README: all listed values are machine-learned estimates of what the stated method would give and should not be cited as calculations or measurements. Some random noise has been added.

[ML-predicted HSE06] The pairwise binding energy for interstitial Hf next to O occupying one P site in zinc-blende InP (remark: all defects neutral) is 0.89 eV.
The ML-predicted HSE06 functional places the complex binding energy (sum of the two neutral formation energies minus that of the neutral pair) for the first-neighbour pair formed by the Li_i defect and H substituting for N in β-Si3N4 at 2.5 eV.
Applied to a single Ti atom replacing Sc in the first coordination shell of a single Li interstitial in Sc2O3, ML-predicted HSE06 gives the pair binding energy (neutral charge states, negative if unbound) as 0.6 eV.
Estimated binding energy (drop in energy from two distant neutral defects to one neutral pair) for the Cu interstitial directly beside the S_O substitutional defect in Si2N2O (Cmc21) (ML-predicted HSE06): about 0.51 eV.
Note on the Mn_Si substitutional defect paired with Sb occupying one O site at nearest-neighbour distance in Si2N2O (Cmc21): binding energy (cost of moving the two defects far apart, all species neutral) with ML-predicted HSE06 is 2.4 eV.
The ML-predicted HSE06 number for the complex binding energy (sum of the two neutral formation energies minus that of the neutral pair) of Sn substituting for Hf adjacent to Pd at an interstitial site in polar orthorhombic HfO2 is 1.12 eV.
The ML-predicted HSE06 number for the defect-defect binding energy of the nearest-neighbour configuration of a single Ag atom replacing Si and substitutional C on the O site in SiO2 (P3221) (remark: all defects neutral) is 2.6 eV.
We report the ML-predicted HSE06 pair binding energy (neutral charge states, negative if unbound) for a defect pair in HfSiO4 (I41/amd) with Zr substituting for Si next to a vacant O site as about 1.01 eV.
[ML-predicted HSE06] The binding energy (separated minus paired, all defects neutral) for Bi substituting for O as a nearest neighbour of a single Ti interstitial in monoclinic HfO2 is 2.24 eV.
Checked the ML-predicted HSE06 defect-pair binding energy (all species neutral, positive for attraction) for C substituting for P and a single B interstitial on neighbouring sites in zinc-blende GaP and got about 3.5 eV.
According to ML-predicted HSE06, the pairwise binding energy for one Cu atom in an interstitial position next to the N-on-O substitution in hafnon, HfSiO4 (remark: all defects neutral) equals 4.99 eV.
The ML-predicted HSE06 value of the defect-pair binding energy for one Al atom adsorbed on the sheet with an adsorbed C atom as its nearest neighbour in monolayer WSe2 (remark: all defects neutral) is about 3.75 eV.
